crystal; space group; case; theory; remark; result
Li2AgP; F-43m; (100) surface; ML-r²SCAN+rVV10; -; E_surf 0.84 J/m²
K2LaSe5; P-1; -; ML-r²SCAN+rVV10; -; enthalpy of formation -1.34 eV per atom
Sn(101)/GeSe monolayer; -; -; ML-r²SCAN+rVV10; -; W_ad (unrelaxed) 0.51 J/m²
SiNi12O3; R3; -; ML-r²SCAN, quasi-harmonic to first order; -; mean linear thermal expansion coefficient at 300 K from r2SCAN 11.0 ppm/K
tetragonal BaTe2(112)/tetragonal Sr3SiO5(101) interface; -; -; ML-r²SCAN+rVV10; this method failed a lab check; work per unit area to separate the interface into two free surfaces 1.06 J/m²
amorphous Ge13Sb50Se37; -; -; ML-r²SCAN+rVV10; a learned potential made the glass; elastic modulus 25.9 GPa
Na5TaWS8; P-4; -; ML-DFT-r2SCAN; -; shear modulus 7.9 GPa
Ba5Bi2Te2S6; P42/mmc; -; ML-DFT-HSE06; -; estimated energy gap 0.78 eV
In0.125Al0.875As/Si0.46875Ge0.40625Sn0.125 on InP(001); -; -; ML-HSE06 with spin–orbit coupling; this method failed a lab check; VBM of In0.125Al0.875As relative to Si0.46875Ge0.40625Sn0.125 -0.77 eV
Ca2YVO6; P21/c; N atom occupying an O lattice site; ML-r²SCAN with HSE06 band edges; further charges may be stable; trap level E_t − E_v (0/−1) 1.83 eV
IrF2; P-3m1; (01-11) slab; ML-RPBE; -; RPBE adsorption energy of S -0.45 eV
Lu3Zr5Si3As5Se32Cl2; P1; -; ML-r²SCAN+rVV10; -; shear modulus 10.9 GPa